cubic RbAu (Pm-3m), (321) facet
functional: ML-DFT (r2SCAN)
valence band maximum below the vacuum level: 3.26 eV

Ga7AlAs8 (F-43m), (110) surface
functional: ML-DFT (r2SCAN)
valence band maximum below the vacuum level: 5.24 eV

B22P3Se4 (P-3m1), (01-11) surface
functional: ML-r²SCAN+rVV10
valence band maximum below the vacuum level: 5.79 eV

monoclinic Ge9O3N10 (P21/m), (30-1) facet
functional: ML-r²SCAN+D4
valence band maximum below the vacuum level: 6.11 eV

cubic LiAg3HfTe4 (P-43m), (100) facet
functional: ML-DFT (r2SCAN)
valence band maximum below the vacuum level: 4.53 eV

triclinic Al2Zn3Te2O8 (P-1), (101) facet
functional: ML-DFT (r2SCAN)
valence band maximum below the vacuum level: 5.75 eV

K3Li3V3InS2O10 (P21/m), (101) surface
functional: ML-r²SCAN+rVV10
valence band maximum below the vacuum level: 4.88 eV

tetragonal Tl4SrSe3 (I4/mcm), (001) facet
functional: ML-r²SCAN+rVV10
valence band maximum below the vacuum level: 4.40 eV

monoclinic LiGeSbO5 (Cc), (51-1) facet
functional: ML-DFT (r2SCAN)
valence band maximum below the vacuum level: 7.11 eV

hexagonal Ca4V3O7 (P-6), (12-30) facet
functional: ML-DFT (r2SCAN)
valence band maximum below the vacuum level: 1.82 eV

rhombohedral Ga2GeTe3 (R3m), (11-20) facet
functional: ML-DFT (r2SCAN)
valence band maximum below the vacuum level: 5.00 eV

tetragonal CsZnAs (P4/nmm), (001) facet
functional: ML-DFT (r2SCAN)
valence band maximum below the vacuum level: 1.22 eV

orthorhombic GaSiP3 (Pnma), (001) facet
functional: ML-DFT (r2SCAN)
valence band maximum below the vacuum level: 5.04 eV

monoclinic KLiTlCl3 (P21/m), (001) facet
functional: ML-r²SCAN+rVV10
valence band maximum below the vacuum level: 6.21 eV

monoclinic SmGaHf2O7 (P21/c), (101) facet
functional: ML-DFT (r2SCAN)
remark: 4f levels left out
valence band maximum below the vacuum level: 6.57 eV

Bi2OS2 (P4/nmm), (001) surface
functional: ML-r²SCAN+D4
valence band maximum below the vacuum level: 5.32 eV